crystal & symmetry & method & ε(0) \\
\hline
monoclinic MnAsO$_3$ & P2$_1$/c, #14 & ML-HSE06 & 9 \\